Neural-network predictions for possibly hypothetical materials (not first-principles results).

ML-r2SCAN gives orthorhombic Te3RhGa4 in #47 a shear elastic modulus of 28.5 GPa.
ML-r2SCAN predicts that SrLa6HfN8 in R-3m has a shear elastic modulus of 73 GPa.